Provenance: each value below was estimated by a machine-learned model emulating the named method, and none was calculated or measured. Some random noise has been added.

ML-predicted HSE06 binding energy (positive if they attract) (between neutral defects) for niobium at an interstitial site paired with substitutional silicon on the indium site in cubic In2O3: 0.3 eV.
Next is interstitial Cu at the buried interface of ZrSi-covered Ge (110) (remark: an idealized interface), where ML-predicted r2SCAN puts the bulk-to-interface transfer energy (dopant energy at the best interface site minus that in the semiconductor) at about -1.6 eV.
The ML-predicted r2SCAN result for the segregation energy per dopant atom of the P-on-Si substitution at the interface between VGe2 and Si (111) (remark: an idealized interface) is -1.1 eV.
What does ML-predicted HSE06 give for the binding energy Eb (neutral defects, positive = bound) of interstitial Na next to interstitial Al in zinc blende SiGe (ordered alloy)? 0.8 eV.
Question: For the Al_i defect at the amorphous HfO2/Ge (001) interface (remark: an idealized interface; a learned potential made the glass), what is the minimum segregation energy (interface minus semiconductor interior, at the most favourable site) in ML-predicted r2SCAN? Answer: -5.9 eV.
The table lists the ML-predicted HSE06 E_bind (energy cost of separating the pair) for neutral defects for H on O's site next to interstitial Mo in cubic Sc2O3 (Ia-3) as 2.4 eV.
In ML-predicted HSE06, the overall cluster binding energy (all species neutral, positive when more stable than the fully separated parts) associated with a dopant-vacancy complex of composition B2Zn2V in diamond cubic elemental silicon (Fd-3m, No. 227) is about 4.5 eV.
At the ML-predicted r2SCAN level, the segregation energy (minimum dopant energy over interface sites minus its energy within the semiconductor) for Sb substituting for Si at the boundary between Si (110) and a film of Cd (hcp) (remark: an idealized interface) is -0.9 eV.
For a complex of Si substituting for W and an adsorbed C atom at nearest-neighbour separation in ML WSe2, the neutral-state binding energy at the ML-predicted HSE06 level of theory is about 2.8 eV.
Within ML-predicted r2SCAN+rVV10, the relaxed work of separation for Ag (001) on Ti-terminated 211 MAX-structured Ti2SC (0001) with 3.1 atoms of Cr per square nanometre between them (remark: this method has passed no lab check, and failed one on pairs that react) comes to 3.04 J m-2.
